the hexagonal MgNb3B8(0001) surface (P6/mmm, hexagonal) was studied in ML-r²SCAN, where its surface energy equals 2.04 J/m2. Within ML-r²SCAN, the monoclinic SbAs2Se6(20-1) surface (C2/c, monoclinic) is found to have a surface energy of 0.12 J/m2. Within ML-r²SCAN, the tetragonal ordered Cd0.5Mg0.5S(102) surface (I-42d, tetragonal) is found to have a surface energy of 0.60 J/m2. Within ML-r²SCAN, the trigonal HoTiSbO6(10-11) surface (P312, trigonal) is found to have a surface energy of 1.17 J/m2. Within ML-r²SCAN, the monoclinic K3In2RhO6(20-1) surface (C2/m, monoclinic) is found to have a surface energy of 0.79 J/m2. the triclinic Na2ThNpN4(001) surface (P-1, triclinic) was studied in ML-r²SCAN, where its surface energy equals 0.59 J/m2. the rhombohedral Ca3Pd4(10-10) surface (R-3, rhombohedral) was studied in ML-r2SCAN+rVV10, where its surface energy equals 1.13 J/m2. the tetragonal ordered Mg3.75Zn0.25In(113) surface (P4/mmm, tetragonal) was studied in ML-r²SCAN, where its surface energy equals 0.69 J/m2.